# Machine-learning estimates for possibly hypothetical materials (not calculations)

K8Ag4SbAsP2 (P21) by ML-r2SCANh → high-frequency dielectric constant 5.76
a-Se0.76P0.18S0.06 by ML-r2SCAN+rVV10 (remark: a learned potential made the glass) → energy of formation from the elements 0.05 eV per atom